Output of a DFT surrogate for materials that may not exist (not first-principles results).

With ML-r²SCAN+rVV10, we obtain for Bi₃LaS₆ [P1, No. 1] (remark: without LO-TO splitting) a highest zone-center phonon frequency of 305 cm⁻¹.
Calculations on PbSi₂O₆ [Cc, No. 9] with ML-r²SCAN (remark: without LO-TO splitting) yield a highest zone-center phonon frequency of 1115 cm⁻¹.
With ML-r²SCAN, we obtain for AlSiP [I4cm, No. 108] (remark: without LO-TO splitting) a highest zone-center phonon frequency of 497 cm⁻¹.
With ML-r²SCAN+rVV10, we obtain for CeI₃Cl [C2/m, No. 12] (remark: without LO-TO splitting) a highest zone-center phonon frequency of 222 cm⁻¹.
Calculations on ZrIr₃ [Pm3̄m, No. 221] with ML-r²SCAN (remark: without LO-TO splitting) yield a highest zone-center phonon frequency of 197 cm⁻¹.
With ML-r²SCAN, we obtain for NiAgSb₂S₅ [Pc, No. 7] (remark: without LO-TO splitting) a highest zone-center phonon frequency of 357 cm⁻¹.
Calculations on RbLiMnO₂ [C2/m, No. 12] with ML-r²SCAN+U (remark: without LO-TO splitting) yield a highest zone-center phonon frequency of 596 cm⁻¹.
With ML-r²SCAN, we obtain for AgLuF4 [P4/nbm] (remark: without LO-TO splitting) a highest zone-center phonon frequency of 464 cm⁻¹.